Machine-learning estimates, not calculations

Within ML-predicted r²SCAN+rVV10, the KBr(001)/Au(001) interface (remark: this method failed a lab check: a work of adhesion's change between two substrates) is found to have a reversible work per unit area to separate the interface into two free surfaces of 0.48 J/m2.

Within ML-predicted r²SCAN+rVV10, the SrMoO₃(110)/Rh(111) interface (remark: this method has passed no lab check, and failed one on pairs that react) is found to have a reversible work per unit area to separate the interface into two free surfaces of 2.23 J/m2.

Pm3̄n Nb₃Sn(111)/P3̄m1 ZrSe₂(0001) was studied in ML-predicted r²SCAN+rVV10 (remark: this method failed a lab check: work of separation), where its work per unit area to separate the interface into two free surfaces equals 1.73 J/m2.

Fd3̄m MgCu₂(111)/I4̄2d CdGeAs₂(110) was studied in ML-predicted r²SCAN+rVV10 (remark: this method failed a lab check: work of separation), where its work per unit area to separate the interface into two free surfaces equals 1.73 J/m2.